Surrogate-model predictions

Within ML-r2SCAN, substitutional Ni on the B sublattice diffusing with a B vacancy in the 0 charge state in BAs (zinc-blende) is found to have a kinetic barrier to long-range diffusion of 3.4 eV.

Within ML-estimated r2SCAN, Ga_N with a neighbouring V_N in charge state -1 in Si3N4 (β-phase) is found to have a migration enthalpy of 4.6 eV.

Vacancy-mediated Si_Zr (V_Zr partner) in the -4 charge state in ZrO2 in P42/nmc (tetragonal) was studied in estimated r2SCAN, where its diffusion barrier equals 3.37 eV.

Within surrogate HSE06, cobalt migration by the interstitial mechanism in SiC in F-43m (3C, charge +1) is found to have a migration enthalpy of 2.58 eV.

Within ML-r2SCAN, Li_Ga bound to a nearest-neighbour Ga vacancy with charge -5 in Ga2O3 in C2/m (β-phase) is found to have an activation energy for migration of 1.63 eV.

Within estimated HSE06, Y on C moving with a neighbouring V_C in the -2 charge state in C in Fd-3m (diamond-cubic) is found to have a diffusion barrier of 9.1 eV.

Mn_Ga bound to a nearest-neighbour Ga vacancy in the -3 charge state in zinc-blende GaP was studied in surrogate HSE06, where its diffusion barrier equals 2.08 eV.

B_int in the -1 charge state in Y3Al5O12 (garnet) was studied in estimated r2SCAN, where its migration barrier equals 1.51 eV.